Estimated by a model fitted to DFT

When the Y_Hf-Cd_Hf associate in monoclinic hafnium dioxide in No. 14 is calculated with ML-estimated DFT-HSE06 (remark: shallow levels aren't counted), the (0/1-) acceptor level below the conduction band is 4.89 eV. When the Si_Al-Nb_Al associate in corundum (aluminium oxide) is calculated with ML-DFT-HSE06 (remark: shallow levels aren't counted), the (2-/3-) triple acceptor level below the conduction band is 0.32 eV.